Neural-network predictions for real and hypothetical materials

When tetragonal Sr2YPt4Zn3 (P-4m2) is calculated with ML-r2SCAN, the average elastic wave velocity vm is 1.8 km s⁻¹.

When orthorhombic Y3GaBr (Cmcm) is calculated with ML-r2SCAN, the average elastic wave velocity vm is 2.8 km s⁻¹.

When orthorhombic Sr2CaSb2 (Ibam) is calculated with ML-r²SCAN+rVV10, the average elastic wave velocity vm is 2.2 km s⁻¹.

When Na2Sr2Ta3O10 (I4/mmm) is calculated with ML-r2SCAN, the average elastic wave velocity vm is 3.5 km s⁻¹.

We ran ML-r2SCAN on orthorhombic LaRhGe2Si (Pmmm) and found that its average elastic wave velocity vm is 3.1 km s⁻¹.

When Ho3VO6 (R-3) is calculated with ML-r²SCAN+U, the average elastic wave velocity vm is 3.1 km s⁻¹.

When Sr2Pt2Ga2B (C2/m) is calculated with ML-r2SCAN, the average elastic wave velocity vm is 2.2 km s⁻¹.

We ran ML-r2SCAN on orthorhombic Y3Pd2Ge3 (Cmcm) and found that its average elastic wave velocity vm is 3.2 km s⁻¹.

We ran ML-r2SCAN on triclinic La3Ge14S21IO15 (P-1) and found that its average elastic wave velocity vm is 2.2 km s⁻¹.

When tetragonal LaAu2Nb2 (P4/nmm) is calculated with ML-r2SCAN, the average elastic wave velocity vm is 1.9 km s⁻¹.

When orthorhombic YPtGa (Pnma) is calculated with ML-r2SCAN, the average elastic wave velocity vm is 2.1 km s⁻¹.

We ran ML-r²SCAN+rVV10 on tetragonal Ta2Se (P4/nmm) and found that its average elastic wave velocity vm is 2.2 km s⁻¹.

We ran ML-r²SCAN+rVV10 on Ra9Sr3P6N2 (R3) and found that its average elastic wave velocity vm is 1.8 km s⁻¹.

We ran ML-r2SCAN on tetragonal Ba2PdAu3Si4 (P-4m2) and found that its average elastic wave velocity vm is 2.4 km s⁻¹.

When rhombohedral Sr4Fe6Ge5 (R-3m) is calculated with ML-r2SCAN, the average elastic wave velocity vm is 2.8 km s⁻¹.

When tetragonal Zr2FeRu2 (I4/mcm) is calculated with ML-r2SCAN, the average elastic wave velocity vm is 2.9 km s⁻¹.

When triclinic Ba2Pu2NpHg2P4O20 (P-1) is calculated with ML-r²SCAN+U, the average elastic wave velocity vm is 2.3 km s⁻¹.

We ran ML-r2SCAN on tetragonal Ti2RuBi (P4/nmm) and found that its average elastic wave velocity vm is 2.0 km s⁻¹.

We ran ML-r²SCAN+rVV10 on tetragonal Ba2RhZnN (P4/mmm) and found that its average elastic wave velocity vm is 2.5 km s⁻¹.

When Ba2Al2Se7 (Fd-3m) is calculated with ML-r2SCAN, the average elastic wave velocity vm is 1.9 km s⁻¹.

We ran ML-r2SCAN on tetragonal GeW4Si10 (I4/mmm) and found that its average elastic wave velocity vm is 5.1 km s⁻¹.

We ran ML-r2SCAN on orthorhombic Sc5Zn (Cmmm) and found that its average elastic wave velocity vm is 3.5 km s⁻¹.

We ran ML-r²SCAN+rVV10 on tetragonal Pm2ScSnPb2O6 (P4/m) and found that its average elastic wave velocity vm is 2.2 km s⁻¹.

We ran ML-r2SCAN on Sr8Mg2Ni (C2/m) and found that its average elastic wave velocity vm is 1.8 km s⁻¹.